Surrogate-model predictions

ML-HSE06 gives P at a site normally held by Al directly beside a single P atom replacing Al in wurtzite AlN (remark: shallow levels aren't counted) a position of the +4/+2 level above the VBM of 2.45 eV.
surrogate HSE06 gives the first-neighbour pair formed by F at an interstitial site and a single F interstitial in cubic BN (remark: shallow levels aren't counted) a +1/0 ionization level above the VBM of 0.62 eV.
estimated HSE06 predicts that a complex of substitutional C on the N sublattice and a Sc atom occupying a Si site in β-Si3N4 (remark: shallow levels aren't counted) has a ε(+2/+1) above the valence band maximum of 0.36 eV.
ML-estimated HSE06 gives the S_O-V_O pair in rhombohedral LaAlO3 (remark: shallow levels aren't counted) a transition level above valence band (+8/+6) of 0.2 eV.
ML-estimated HSE06 gives the nearest-neighbour configuration of substitutional P on the O site and one Al atom in place of a host Mg atom in MgO (Fm-3m) (remark: shallow levels aren't counted) a (+4/+2) level measured from the valence band maximum of 0.78 eV.
ML-estimated HSE06 predicts that the La_Hf-F_i complex in polar orthorhombic HfO2 (Pca21) (remark: shallow levels aren't counted) has a +1/0 ionization level above the VBM of 0.58 eV.
ML-HSE06 gives substitutional Na on the Al site and one Na atom in place of a host Al atom on neighbouring sites in θ-Al2O3 (remark: shallow levels aren't counted) a -1/-2 thermodynamic level (from VBM) of 1.86 eV.
surrogate HSE06 gives a nearest-neighbor pair of an extra, interstitial H atom and interstitial Cu in α-quartz SiO2 (remark: shallow levels aren't counted) a transition level above valence band (0/-2) of 7.19 eV.
ML-predicted HSE06 predicts that the F_O-Sr_La complex in hexagonal La2O3 (remark: shallow levels aren't counted) has a (+1/0) level measured from the valence band maximum of 0.45 eV.
ML-estimated HSE06 predicts that one N atom in an interstitial position as a nearest neighbour of Ga occupying one Si site in 4H-SiC (remark: shallow levels aren't counted) has a 0/-1 level, VBM-referenced of 1.75 eV.
ML-predicted HSE06 gives Na on the Mo site paired with Ta at a Mo site in bulk 2H-MoS2 (remark: shallow levels aren't counted) a -1/-2 thermodynamic level (from VBM) of 0.47 eV.
surrogate HSE06 predicts that Au substituting for Si in the first coordination shell of an interstitial Cu atom in silicon (remark: shallow levels aren't counted) has an energy of the +1/0 transition above the valence band top of 0.31 eV.